# Learned estimates of DFT results for possibly hypothetical materials (not calculations)

ML-r²SCAN+rVV10 run on hafnium silicate (100) (zircon type) covered by thallium (0001) (remark: this method failed a lab check) finished: work of separation = 0.47 J/m²